Surrogate-model predictions

compound; space group; system; theory; result
zinc-blende BN; F-43m; Co hopping between interstitial positions, singly positive; estimated r²SCAN; migration barrier 0.93 eV
beta-Si3N4; P63/m; interstitial O next to interstitial vanadium (V, which isn't a vacancy); ML-predicted HSE06; binding energy Eb (EF at the CBM, isolated defects minus complex) -0.27 eV